{"compound": "Ti₈ON₇", "space_group": "Fm3̄m", "system": "neutral O-site vacancy, O-rich", "method": "ML-r2SCAN", "formation energy [eV]": 4.88}
{"compound": "AlMg/a-ZrO₂ stack, with 4.5 interfacial O atoms per nm²", "method": "ML-r2SCAN", "remark": "a learned potential made the glass", "unrelaxed work of separation [J/m²]": 3.49}
{"compound": "SrPtF₆", "space_group": "R3̄", "system": "(41̄3̄2) surface, from the bulk band edges", "method": "ML-HSE06", "ionization potential [eV]": 9.38}
{"compound": "Ta₆Ti₄Nb₃B₅As₂", "space_group": "Cmcm", "system": "(1 3 0) surface", "method": "ML-PBEsol", "work function [eV]": 4.29}
{"compound": "Ta3Ru on amorphous ZrO2", "method": "ML-r2SCAN", "remark": "a learned potential made the glass; this method failed a lab check", "effective work function [eV]": 3.96}
{"compound": "orthorhombic iron disilicide", "system": "interchange of one Fe atom and one Si atom, charge: 0", "method": "ML-r2SCAN", "energy to exchange two nearby atoms [eV]": 3.94}
{"compound": "amorphous Ge33Sb56As11", "method": "ML-r2SCAN+D3", "remark": "a learned potential made the glass", "formation energy [eV/atom]": 0.00}
{"compound": "Hf₄Si₁₀N₁₅", "space_group": "P4/n", "system": "(0 0 1) surface", "method": "ML-r2SCAN", "work function [eV]": 3.90}
{"compound": "AgTaO₃/NaTa₀.₇₅Nb₀.₂₅O₃ heterojunction on SrTiO₃(001)", "method": "an ML model of a dielectric-dependent hybrid with spin–orbit coupling", "remark": "this method failed a lab check", "hole barrier from the first layer into the second [eV]": 0.84}
{"compound": "Ga₃C", "space_group": "Pnma", "system": "(0 1 0) surface", "method": "ML-r2SCAN", "work function [eV]": 4.27}
{"compound": "P63/mmc MnBi(10-10) on 4H SiC(11-20)", "method": "ML-r2SCAN+rVV10 with HSE06 band edges", "remark": "this method failed a lab check", "electron barrier [eV]": 1.48}
{"compound": "melt-quenched amorphous Si₀.₅₂La₀.₃₉Sc₀.₀₉Ox", "method": "an ML model of a learned potential", "density [g/cm³]": 4.20}
{"compound": "crystalline Ta₃HfC₄/a-HfO₂ stack, with 4.5 interfacial O atoms per nm²", "method": "ML-r2SCAN", "remark": "a learned potential made the glass", "unrelaxed work of separation [J/m²]": 3.33}
{"compound": "Mg in Pt at 700 K", "method": "ML-r2SCAN", "free energy of segregation to grain boundaries [eV]": 0.04}
{"compound": "zinc", "space_group": "Pm3̄n", "system": "single niobium impurity atom", "method": "ML-r2SCAN", "heat of solution from its element [eV]": 0.36}
{"compound": "NiIn₃", "space_group": "Cm", "method": "ML-r2SCAN", "bulk modulus [GPa]": 72}